- tetragonal Al<sub>3</sub>TaTi<sub>4</sub> (P4/mmm): ML-r²SCAN bulk modulus 127 GPa
- tetragonal Ge<sub>11</sub>Mn<sub>4</sub>Pd<sub>2</sub>Y<sub>2</sub> (I-4m2): ML-r²SCAN bulk modulus 86 GPa
- ZrPd5P (P4/mmm): ML-r²SCAN bulk modulus 179 GPa
- orthorhombic Al<sub>2</sub>MnO<sub>8</sub>W (Cmmm): ML-r2SCAN+U bulk modulus 229 GPa
- orthorhombic Cu<sub>2</sub>InSn (Amm2): ML-r²SCAN bulk modulus 85 GPa
- monoclinic C<sub>6</sub>H<sub>5</sub>N<sub>2</sub>KO<sub>6</sub> (C2): ML-r2SCAN+rVV10 bulk modulus 20 GPa
- monoclinic In<sub>3</sub>RuZn (P2<sub>1</sub>/m): ML-r²SCAN bulk modulus 76 GPa
- trigonal BaIn<sub>4</sub>Ni (P-3m1): ML-r²SCAN bulk modulus 46 GPa
- cubic Al<sub>2</sub>O<sub>7</sub>Si<sub>2</sub> (Fd-3m): ML-r²SCAN bulk modulus 283 GPa
- Ga2Te2S (Cc): ML-r2SCAN+rVV10 bulk modulus 30 GPa
- monoclinic Ge<sub>3</sub>Hf<sub>9</sub>O<sub>10</sub> (C2/m): ML-r²SCAN bulk modulus 174 GPa
- Cr2Bi4Pt4Se (Cm): ML-r²SCAN bulk modulus 79 GPa